In place of calculations or measurements, all entries below give a machine-learned model's estimate of what the named method would yield. Some random noise has been added.

With surrogate HSE06, the association energy for neutral pair from neutral constituents (positive = bound) for the Al_i-Zr_i complex in zinc-blende cadmium telluride is 1.24 eV.
The surrogate r2SCAN+rVV10 number for the impurity-modified work of separation of molybdenum(110)/V-ended SrVO3(001) (cubic perovskite type) with boron at 4.6 atoms per nm² between film and substrate (remark: this method has passed no lab check, and failed one on pairs that react) is 2.63 J m⁻².
Next is one tungsten atom in an interstitial position held at the vacancy-dopant cluster Bi2V in Si-I, where surrogate HSE06 puts the incremental binding energy (separate cluster and interstitial minus the combined complex, all neutral) at about 2.17 eV.
For a defect pair of a substitutional nickel impurity at the beryllium site and interstitial chromium in wurtzite beryllium oxide (P6_3mc), we find the surrogate HSE06 E_bind (> 0 is attractive) for neutral defects to be 3.31 eV.
At the surrogate HSE06 level, the Eb (> 0 is attractive) for neutral defects for the Co interstitial paired with the Au interstitial in GaP is 1.6 eV.
If you need the solute segregation energy (energy with the dopant at its preferred interface site less that with it in the semiconductor) for indium substituting for Si at the silicon(100) face beneath a layer of sodium (remark: an idealized interface), surrogate r2SCAN gives -1.6 eV.
The pair binding energy (isolated defects minus complex) for neutral defects obtained with surrogate HSE06 for Cl on S's site next to interstitial Cu in zinc-blende ZnS (F-43m) is about 0.48 eV.
Property: capture energy (drop in energy on adding one neutral interstitial to the neutral cluster); system: a single tantalum interstitial held at a cluster of one As substituted next to a vacancy in Si; surrogate HSE06 value: about 3.4 eV.
Using surrogate r2SCAN, we find that the dopant segregation energy (best interface site relative to the semiconductor interior, negative if the interface is preferred) for an extra copper atom between lattice sites at the boundary between silicon(111) and a film of dizirconium silicide (relaxed from COD 2310931) (remark: an idealized interface) is about -1.3 eV.
In the surrogate HSE06 description of the fluorine-vacancy pair (F_{i}–V_{N}) in disilicon dinitride oxide (Si2N2O) (Cmc21, orthorhombic), the E_bind for neutral defects (energy cost of separating the pair) is about 5.0 eV.
Note that the surrogate HSE06 binding energy (positive if they attract) (between neutral defects) for a N–S defect pair (N(i)–S(i)) in zincblende SiGe (an ordered alloy) is 0.71 eV.
The surrogate HSE06 number for the interstitial binding energy (relative to the existing neutral cluster and a distant neutral interstitial, positive if bound) of a single Ga3V defect in elemental silicon with an extra gold atom between lattice sites attached is 4.4 eV.
